At the ML-r²SCAN+rVV10 and r²SCAN level, tetragonal NbTaAg6Se8 (P-4m2, no. 115) shows a maximum e33 over all directions of 0.07 C/m2.
According to ML-r²SCAN+rVV10 and r²SCAN, hexagonal Ca4OBr6 (P63mc, no. 186) has a maximum e33 over all directions of 0.12 C/m2.
At the ML-DFT (r2SCAN) level, cubic CoScTe (F-43m, no. 216) shows a maximum e33 over all directions of 0.38 C/m2.
At the ML-DFT (r2SCAN) level, hexagonal Ga4Lu3Ho9O24 (P-6m2, no. 187) shows a maximum e33 over all directions of 0.12 C/m2.
At the ML-r²SCAN and HSE06 level, CuO3 (Imm2) shows a maximum e33 over all directions of 0.37 C/m2.
At the ML-r²SCAN+U and HSE06 level, monoclinic Al3TiO9 (Cc, no. 9) shows a maximum e33 over all directions of 0.43 C/m2.
At the ML-DFT (r2SCAN) level, orthorhombic LiK2PO4 (Cmc21, no. 36) shows a maximum e33 over all directions of 0.08 C/m2.
At the ML-DFT (r2SCAN) level, trigonal ZnAl16Mg7O32 (P31m, no. 157) shows a maximum e33 over all directions of 0.15 C/m2.
According to ML-r²SCAN+U and HSE06, triclinic WNi2CuO6 (P1, no. 1) has a maximum e33 over all directions of 1.76 C/m2.
According to ML-DFT (r2SCAN), hexagonal MgNa6O4 (P63mc, no. 186) has a maximum e33 over all directions of 0.29 C/m2.
According to ML-r²SCAN+U, trigonal Mo3InLiO8 (P3m1, no. 156) has a maximum e33 over all directions of 0.51 C/m2.
At the ML-r²SCAN+U level, trigonal FNiTeO6 (P312, no. 149) shows a maximum e33 over all directions of 0.40 C/m2.
At the ML-DFT (r2SCAN) level, orthorhombic lithium dihydrogen arsenate (LiH2AsO4) (Pna21, no. 33) shows a maximum e33 over all directions of 0.44 C/m2.
According to ML-DFT (r2SCAN), NH4NiAsO4 (Pna21) has a maximum e33 over all directions of 0.32 C/m2.
At the ML-DFT (r2SCAN) level, trigonal SbRh2O4F (P32, no. 145) shows a maximum e33 over all directions of 0.84 C/m2.
According to ML-DFT (r2SCAN), Ba3CaMg4F16 (Cm) has a maximum e33 over all directions of 0.89 C/m2.
At the ML-r²SCAN+rVV10 and r²SCAN level, rhombohedral Sn3SrCs4S9 (R3, no. 146) shows a maximum e33 over all directions of 0.16 C/m2.
At the ML-r²SCAN+rVV10 and r²SCAN level, monoclinic Sc4InAgTe8 (C2, no. 5) shows a maximum e33 over all directions of 0.18 C/m2.
According to ML-r²SCAN+rVV10 and r²SCAN, triclinic AlGaMgTe2Se2 (P1, no. 1) has a maximum e33 over all directions of 0.18 C/m2.
At the ML-r²SCAN+rVV10 and r²SCAN level, orthorhombic ZnCs6Te4 (Cmc21, no. 36) shows a maximum e33 over all directions of 0.28 C/m2.
According to ML-DFT (r2SCAN), tetragonal AlLa2O3N (I4mm, no. 107) has a maximum e33 over all directions of 1.92 C/m2.
According to ML-DFT (r2SCAN), TaNbCr2In2O14 (P212121) has a maximum e33 over all directions of 0.13 C/m2.
At the ML-DFT (r2SCAN) level, trigonal In8ThBaAs9N (P3, no. 143) shows a maximum e33 over all directions of 0.28 C/m2.
At the ML-r²SCAN+U and HSE06 level, triclinic CsSbV2O6 (P1, no. 1) shows a maximum e33 over all directions of 0.36 C/m2.